{"compound": "Nb2W3Ge4(100)", "space_group": "P21/c, No. 14", "method": "an ML model of the study of adsorption in HSE06 (starting from r2SCAN+rVV10's structures)", "ΔE_ads(CO) at the HSE06 level [eV]": -1.55}
{"compound": "Ho3RuC4", "space_group": "Immm", "method": "ML-r²SCAN", "shear modulus μ [GPa]": 93}
{"compound": "Sr2InAlO5", "space_group": "P63/mmc", "system": "O migration by the vacancy mechanism, charge: -2, path: the easiest", "method": "ML-r2SCAN on a learned potential's paths", "migration barrier [eV]": 0.62}
{"compound": "amorphous Hf70Al30 oxynitride with 59% N", "method": "ML-r²SCAN", "remark": "a learned potential made the glass", "zero-frequency dielectric constant": 21.1}
{"compound": "junction between Ba0.5Pb0.5HfO3 and SrHf0.25Sn0.75O3, (001) orientation, at the in-plane lattice constant of CaTiO3", "method": "an ML model of a dielectric-dependent hybrid + SOC", "remark": "this method failed a lab check", "conduction band discontinuity ΔEc (positive if higher in the second layer) [eV]": 0.78}
{"compound": "NH4Mg(HPO4)F", "space_group": "Pnma", "method": "ML-r2SCAN+rVV10", "electron effective mass [m_e]": 0.51}
{"compound": "TiZr2N4(001)", "space_group": "Pnma, No. 62", "method": "ML-r²SCAN", "ionization potential (IP) [eV]": 5.58}
{"compound": "Pt4AlB4(112)", "space_group": "Immm, No. 71", "method": "ML-RPBE", "H adsorption energy (RPBE) [eV]": -0.33}
{"compound": "In2AsP–amorphous SrO interface", "method": "ML-r2SCAN with hybrid band edges", "remark": "a learned potential made the glass; this method failed a lab check", "conduction-band offset ΔEc (insulator minus the semiconductor) [eV]": 2.00}
{"compound": "amorphous As–S (31 at.% As and 69 at.% S)", "method": "ML-r2SCAN+rVV10", "remark": "a learned potential made the glass", "Young's modulus [GPa]": 12.7}
{"compound": "Sc6Fe4Ge5Pt5", "space_group": "P63/mmc", "system": "neutral Pt vacancy, Pt-rich", "method": "ML-r²SCAN", "energy of formation [eV]": 2.04}
{"compound": "CuCoS2", "space_group": "R-3m, No. 166", "method": "ML-r2SCAN+U", "static dielectric constant ε0": 11.8}
{"compound": "LiSc3Ga4", "space_group": "I4/mmm, No. 139", "method": "ML-r²SCAN", "intraband plasma frequency [eV]": 3.91}
{"compound": "Nb4HfGe5", "space_group": "P4/mmm", "method": "ML-r²SCAN", "shear modulus μ [GPa]": 67}
{"compound": "KMn(SO4)2", "space_group": "P4/mmm", "method": "ML-r2SCAN+U", "remark": "without LO-TO splitting", "maximum zone-center phonon frequency (no LO-TO splitting) [cm^-1]": 1282}
{"compound": "monoclinic Ta2O5(100) deposited on cubic SrF2(111)", "method": "ML-r2SCAN+rVV10 with HSE06 band edges", "valence band discontinuity ΔEv (positive if higher in the film) [eV]": 2.06}